ML-r2SCAN+rVV10 predicts that Ti(0001) bonded to Si-terminated La$_2$SiO$_5$(010) (remark: this method failed a lab check) has an interfacial work of separation of 1.87 J/m^2.
ML-r2SCAN+rVV10 with HSE06 band edges predicts that pyrite-type PdAs$_2$(100) deposited on cubic Dy$_2$O$_3$(110) (remark: this method failed a lab check; 4f levels left out) has an n-type Schottky barrier height of 2.40 eV.
ML-HSE06 on a learned potential's paths gives S diffusing interstitially in MnInAlS$_4$ (I$\bar{4}$, tetragonal) (path: the easiest) an E$_m$ of 0.74 eV.
ML-r2SCAN+rVV10 gives NaPaSe$_3$ (R$\bar{3}$, rhombohedral) a CBM effective mass of 17.4 m0.
ML-HSE gives amorphous Al77As18Y5 oxide (remark: a learned potential made the glass) an estimated band gap (tail states included) of 4.98 eV.
ML-r2SCAN with HSE06 band edges gives Ti on Ta's site in Ta2O5 (C2/c) (in the growth that favours it most) (remark: further charges may be stable) an E$_{form}$ (E$_F$ at midgap) of 0.53 eV.
ML-DD-RSH-CAM gives Mg on the Y site (Mg$_\text{Y}$) in YAsO$_4$ (yttrium arsenate) (I4$_1$/amd, tetragonal) (remark: further charges may be stable) a (−1/0) thermodynamic transition level above the valence band edge of 2.38 eV.
ML-r2SCAN+rVV10 predicts that bilayer Al$_2$Ge$_2$O$_5$(OH)$_4$ (space group 1) (remark: this method failed a lab check) has a work of adhesion of 0.402 J/m^2.
ML-G0W0 with spin-orbit coupling predicts that CdAl$_4$Sb$_4$Se (Pmmm, orthorhombic) has an estimated E$_g$ of 1.59 eV.
ML-r2SCAN+rVV10 predicts that the cubic TiRu(110)/pyrite-type RuTe$_2$(110) interface (remark: this method failed a lab check) has an interfacial work of separation of 2.88 J/m^2.
ML-HSE predicts that RhSnS(001) surface (Pbca, orthorhombic) (from the bulk band edges) has a VBM depth below vacuum of 5.11 eV.
ML-r2SCAN+rVV10 with HSE06 band edges predicts that the V(110)/ML SnO contact (remark: this method failed a lab check) has an n-type Schottky barrier height of 1.65 eV.
ML-r²SCAN predicts that paired Al-on-Mo and Mo-on-Al antisites in Mo$_4$Al$_{23}$ (P6$_3$/mmc, hexagonal) (charge: 0) has a site-exchange energy for two neighboring atoms of 1.66 eV.
ML-r2SCAN+rVV10 gives RaTa$_{18}$Mo$_{16}$Te$_4$ (P4/mmm, tetragonal) an estimated E$_g$ of 0.00 eV.
ML-r2SCAN+rVV10 gives the VTe$_2$/ML BiOI contact an unrelaxed interfacial cleavage energy of 0.23 J/m^2.
ML-HSE predicts that CuMgSe$_2$ (I$\bar{4}$2d, tetragonal) has an estimated E$_g$ of 0.00 eV.
ML-r2SCAN+rVV10 predicts that C$_{10}$H$_8$Br$_2$CdI$_2$N$_2$ (P2$_1$/c, monoclinic) has a CBM effective mass of 5.8 m0.
ML-HSE06 on a learned potential's paths predicts that F diffusing interstitially in Ba$_2$Mn$_2$OSe$_2$F$_2$ (I4/mmm, tetragonal) (ion charge: -1, path: the easiest) has an E$_m$ of 0.29 eV.
ML-r²SCAN predicts that a neutral N monovacancy (V$_\text{N}$) in Hf$_{11}$Mo$_5$N$_{15}$ (P4mm, tetragonal) (in the nitrogen-rich limit) has a defect formation enthalpy ΔH$_f$ of 1.01 eV.
ML-r2SCAN with HSE06 band edges gives a native Y interstitial (Y$_\text{i}$) in La$_3$Y$_5$O$_{12}$ (Ia$\bar{3}$d, cubic) (under the most favorable growth conditions for the defect) (remark: further charges may be stable) an E$_{form}$ (E$_F$ at midgap) of -1.55 eV.
ML-r²SCAN predicts that ScPt$_5$ (P4/mmm, tetragonal) has an estimated E$_g$ of 0.00 eV.
ML-r2SCAN+rVV10 gives amorphous Si$_{27.4}$Al$_{6.3}$Li$_{1.4}$O$_{64.9}$ (remark: a learned potential made the glass) an E$_{form}$ of -2.98 eV per atom.
ML-HSE gives ZnGeSiO$_5$ (P$\bar{1}$, triclinic) an estimated E$_g$ of 5.14 eV.
ML-r²SCAN predicts that amorphous Ta$_{25.6}$Sn$_{3.5}$O$_{70.9}$ (remark: a learned potential made the glass) has a total dielectric constant (electronic + ionic) of 18.3.
ML-r2SCAN+rVV10 gives the δ-NbN(100)/zinc-blende AlSb(110) interface, coincidence cell 2 (remark: this method failed a lab check) an interfacial work of separation of 1.00 J/m^2.
ML-HSE06+SOC predicts that InGaAs (In fraction 0.9375)/AlSb on InAs$_{0.375}$P$_{0.625}$(001) (remark: this method failed a lab check) has a conduction band offset E$_c$(AlSb) − E$_c$(In$_{0.9375}$Ga$_{0.0625}$As) of 1.17 eV.
ML-r2SCAN+rVV10 with HSE06 band edges predicts that a zinc-blende BeTe(110)/hexagonal ZnO(10$\bar{1}$0) junction has a valence band offset E$_v$(BeTe) − E$_v$(ZnO) of 2.18 eV.
ML-r2SCAN+rVV10 gives Nb(110) bonded to Pt-terminated PtCoO$_2$(0001) (remark: this method failed a lab check) an interfacial work of separation of 6.45 J/m^2.
ML-r2SCAN+rVV10 gives Cu(111) bonded to NbSi$_2$(0001) (remark: this method failed a lab check) an interfacial work of separation of 3.49 J/m^2.
ML-r2SCAN+rVV10 gives the orthorhombic Sb$_2$S$_3$(100)/rhombohedral LaAlO$_3$(11$\bar{2}$0) interface (remark: this method failed a lab check) an interfacial work of separation of 0.56 J/m^2.
ML-HSE predicts that Sn$_2$GeO$_6$ (P321, trigonal) has an estimated E$_g$ of 3.29 eV.
an ML model of a dielectric-dependent hybrid+SOC predicts that β-Ga$_2$O$_3$/β-AlGaO$_3$ on β-Al$_{1.5}$Ga$_{0.5}$O$_3$(010) (remark: this method failed a lab check) has a valence band offset E$_v$(β-Ga$_2$O$_3$) − E$_v$(β-AlGaO$_3$) of 0.03 eV.